Learned estimates of DFT results for possibly hypothetical materials.

1. monolayer PdS2 on HfTe2: ML-r2SCAN+rVV10 with HSE06 band edges (remark: this method failed a lab check) electron Schottky barrier 0.87 eV
2. Nb(110)/1L SnSe contact: ML-r2SCAN+rVV10 with HSE06 band edges (remark: this method failed a lab check) electron Schottky barrier 0.73 eV
3. Pb(111)/1L InSe contact: ML-r2SCAN+rVV10 with HSE06 band edges (remark: this method failed a lab check) electron Schottky barrier 0.09 eV
4. PdBi2/1L BiOBr contact: ML-r2SCAN+rVV10 with HSE06 band edges (remark: this method failed a lab check) electron Schottky barrier -0.44 eV
5. PdTe2/1L WSi2N4 contact: ML-r2SCAN+rVV10 with HSE06 band edges (remark: this method failed a lab check) electron Schottky barrier 1.73 eV
6. ZrN(100)/1L GeS contact: ML-r2SCAN+rVV10 with HSE06 band edges (remark: this method failed a lab check) electron Schottky barrier 0.38 eV
7. Ni(111)/1L PdS2 contact: ML-r2SCAN+rVV10 with HSE06 band edges (remark: this method failed a lab check) electron Schottky barrier 0.78 eV
8. monolayer ZrS3 on Bi(01-12): ML-r2SCAN+rVV10 with HSE06 band edges (remark: this method failed a lab check) electron Schottky barrier 0.11 eV
9. monolayer WSSe (S side down) on HfSiS: ML-r2SCAN+rVV10 with HSE06 band edges (remark: this method failed a lab check) electron Schottky barrier 0.79 eV
10. ZrSiTe/1L GaS contact: ML-r2SCAN+rVV10 with HSE06 band edges (remark: this method failed a lab check) electron Schottky barrier 1.33 eV
11. TiS2/1L PtTe2 contact: ML-r2SCAN+rVV10 with HSE06 band edges (remark: this method failed a lab check) electron Schottky barrier 1.03 eV
12. AuAl2(111)/1L α-In2Se3 (octahedral In down) contact: ML-r2SCAN+rVV10 with HSE06 band edges (remark: this method failed a lab check) electron Schottky barrier -0.44 eV
13. V(110)/1L BiOBr contact: ML-r2SCAN+rVV10 with HSE06 band edges (remark: this method failed a lab check) electron Schottky barrier -0.59 eV
14. Sc(0001)/1L MoSSe (S side down) contact: ML-r2SCAN+rVV10 with HSE06 band edges (remark: this method failed a lab check) electron Schottky barrier 0.64 eV
15. Hf(0001)/1L PtSe2 contact: ML-r2SCAN+rVV10 with HSE06 band edges (remark: this method failed a lab check) electron Schottky barrier 1.34 eV
16. NiTe2/1L BiOI contact: ML-r2SCAN+rVV10 with HSE06 band edges (remark: this method failed a lab check) electron Schottky barrier -0.15 eV